Approximate values from a learned model for real and hypothetical materials (not first-principles results):

| crystal | symmetry | case | method | remark | result |
|---|---|---|---|---|---|
| a-SiMgON (24.3 at.% Si, 19.9 at.% Mg, 30.1 at.% O and 25.6 at.% N) | - | - | ML-r²SCAN | a learned potential made the glass | DC dielectric constant 8.9 |
| InCoGe | I41md | - | ML-r²SCAN | - | orientation-averaged linear expansion coefficient α(300 K) 12.2 10⁻⁶/K |
| Mg6SnGe2O12 | P-4m2 | - | ML-r2SCAN+rVV10 | - | G 74 GPa |
| amorphous silicon bismuth oxide (Bi/(Si+Bi) = 0.2) | - | - | ML-r²SCAN | a learned potential made the glass | DC dielectric constant 6.06 |
| La2Ni3Ga | R-3m | (10-14)-oriented surface | ML-r²SCAN | - | work function 2.72 eV |
| Sc3HfZrCN4 | R3m | - | ML-r²SCAN | - | formation enthalpy -1.93 eV per atom |
| TaOF3 | P212121 | - | ML-HSE06 | - | clamped-ion dielectric permittivity ε(∞) 2.86 |
| a-In–Ge (24 at.% In and 76 at.% Ge, mass density 1.981 g cm⁻³) | - | - | ML-r2SCAN+rVV10 | a learned potential made the glass | energy of formation ΔEf 0.23 eV per atom |
| Na3BiO3 | I-43m | - | ML-r2SCAN+D4 | - | bulk modulus B 44.9 GPa |
| Cu3Te2Pd2Rh | P1 | - | ML-r²SCAN | - | formation enthalpy -0.15 eV per atom |
| a-Ge–Sb–Te (31 at.% Ge, 17 at.% Sb and 52 at.% Te) | - | - | ML-HSE06 | a learned potential made the glass | estimated band gap excluding tail states 1.19 eV |
| MgSiAs2 (110)/MgB4 (001) | - | - | ML-r2SCAN+rVV10 with HSE06 band edges | - | valence band lineup (film measured from the substrate) -1.11 eV |
| C7H5N4Tl | C2/c | - | ML-DD-RSH-CAM with spin-orbit coupling | - | estimated electronic band gap 5.23 eV |
| WN2 | P63/mmc | (10-12) surface, from the bulk band edges | ML-r²SCAN | - | ionization potential 5.30 eV |
| BaHfHg3F12 | P21/m | - | ML-r²SCAN | - | r2SCAN high-frequency relative permittivity 2.84 |
| Sr4Zr3O10 | I4/mmm | Co on Zr's site, in the growth that favours it most | ML-r2SCAN with HSE06 band edges | further charges may be stable | formation energy (EF = Eg/2) 0.44 eV |